1. BiScO₃/BaSnO₃ heterojunction, pseudomorphic on Sr₀.₅Pb₀.₅SnO₃(001): an ML model of a dielectric-dependent hybrid + SOC (remark: this method failed a lab check) electron barrier from BiScO₃ into BaSnO₃ -1.37 eV